ML-r²SCAN gives the yttrium nickel silicide Y<sub>3</sub>Ni<sub>6</sub>Si<sub>2</sub> [Im-3m] a solar absorptance of an opaque sample of 39 %. ML-r²SCAN+rVV10 gives AlSiO4 [P-3] a volumetric mass density of 2.7 g cm⁻³. ML-r²SCAN gives Er<sub>2</sub>(SO<sub>4</sub>)<sub>3</sub> [R-3c] a maximum phonon frequency of 1298 cm⁻¹. ML-r²SCAN gives La6Hg2O2Br [C2/m] a Pugh's ductility index (B/G) of 2.3. ML-r²SCAN+rVV10 gives AsS2 [P21] a C11 of 43 GPa. ML-r²SCAN+U and HSE06 predicts that CoW<sub>3</sub>(PO<sub>4</sub>)<sub>6</sub> [R3] has a largest ω<sub>LO</sub> among the polar modes of 1291 cm⁻¹. ML-r²SCAN gives the rhodium platinum nitride RhPt<sub>3</sub>N [Immm] an imaginary part of the interband dielectric function at 1.25 eV of 36. ML-r²SCAN+U gives Cu4CoFe10S20 [C2/c] an E of 107 GPa.